# A fitted model's guesses

1. Hf3Nb3Sn2 in R32: ML-r²SCAN (remark: probably metallic, and in good metals electrons carry most of the heat) minimal lattice thermal conductivity (k_min) 0.54 W/(m·K)
2. MgZr4Te3P4 in R-3m: ML-r²SCAN Debye temp. 288 K
3. BaAg2MnMo2O8 in P-3: ML-r2SCAN+U shifted to the HSE06 gap Abbe value 16
4. CaMg4Ge3 in P4/mmm: ML-r²SCAN avg. Im ε_inter for λ from 800 to 2500 nm 3